Predictions of a model fitted to DFT for real and hypothetical materials (not calculations).

tetragonal Ni2Cu4ZrSc in #123 by ML-r²SCAN -> spectral reflectance R(λ) at 633 nm 49.4 %
rhombohedral In6PdMg12 in #148 by ML-r²SCAN -> spectral reflectance R(λ) at 633 nm 82.7 %
hexagonal YSc2N in #194 by ML-r²SCAN -> spectral reflectance R(λ) at 633 nm 43.7 %
tetragonal Zr4YC5 in #87 by ML-r²SCAN -> spectral reflectance R(λ) at 633 nm 46.3 %
MgCa2In2 in P4/mbm by ML-r²SCAN -> spectral reflectance R(λ) at 633 nm 70.2 %
In7Si2 in P21/m by ML-r²SCAN -> spectral reflectance R(λ) at 633 nm 77.0 %
monoclinic Au8Sr3Ge2 in #10 by ML-r²SCAN -> spectral reflectance R(λ) at 633 nm 59.4 %
trigonal Al6Au3Co in #156 by ML-r²SCAN -> spectral reflectance R(λ) at 633 nm 50.5 %
rhombohedral Ru14Fe7CdMn2 in #166 by ML-r²SCAN -> spectral reflectance R(λ) at 633 nm 68.1 %
Ta4TiBiB2 in I4/mcm by ML-r²SCAN -> spectral reflectance R(λ) at 633 nm 51.4 %
tetragonal Pt5Y4Ba in #123 by ML-r²SCAN -> spectral reflectance R(λ) at 633 nm 52.2 %
tetragonal Ag2Ga8V2Al2Mg5 in #99 by ML-r²SCAN -> spectral reflectance R(λ) at 633 nm 66.7 %
orthorhombic Y6SrTe3C2SN2 in #47 by ML-r²SCAN -> spectral reflectance R(λ) at 633 nm 27.3 %
orthorhombic Pt6La5Y in #65 by ML-r²SCAN -> spectral reflectance R(λ) at 633 nm 49.3 %
tetragonal AuCuSb2Te4 in #121 by ML-r2SCAN+rVV10 -> spectral reflectance R(λ) at 633 nm 57.0 %
hexagonal ZnV3C2 in #194 by ML-r²SCAN -> spectral reflectance R(λ) at 633 nm 55.7 %